Surrogate-model predictions

estimated r²SCAN+rVV10 gives Pnma PdGe(011) on Fm-3m CaTe(100) (remark: this method failed a lab check: work of separation) an ideal work of separation (W_sep) of 0.6 J m-2.
estimated r²SCAN+rVV10 predicts that monoclinic TaSe₃ (10-2) on fcc Au (110) has an ideal work of separation (W_sep) of 0.9 J m-2.